* amorphous Ga78Hf22 oxide: ML-DFT-r2SCAN (remark: a learned potential made the glass) dielectric constant κ (static) 12.9
* 4H SiC(11-20) on Im-3m W(110), fit 2: ML-r²SCAN+rVV10 (remark: this method failed a lab check) work per unit area to separate the interface into two free surfaces 4.50 J m-2